Estimates, from a fitted model

For each compound: ML-estimated Debye temperature Θ_D [K]; ML-estimated thermal conductivity [W/(m K)]; ML-estimated modulus of compression [GPa]; ML-estimated energy of formation [eV/atom]; ML-estimated polycrystalline shear modulus [GPa]
LiNiAs 307, 12.1, 77, -0.52, 29.7
Ca0.51Sr0.49Pd3P 225, 14.6, 111, -0.85, 42.1
AlHg 154, 56, 63, -0.06, 14.7
Co0.975In0.025 437, 91, 180, 0.01, 76
PtBr2 123, 3.78, 18.6, -0.32, 8.7
Eu3Ag2S 173, 2.13, 37.3, -0.94, 18.7
YNi4.49Ga0.51 392, 18.8, 146, -0.38, 65
ErPtPb 205, 11.5, 114, -0.92, 46.2